## RhScNi2O6 (Fm-3m)
ML-r²SCAN results
Im ε_inter at ħω = 1 eV: 7.4

## SnCeS3 (Pnma)
ML-r2SCAN+rVV10 results
phonon free energy at 50 K: 29.8 meV atom⁻¹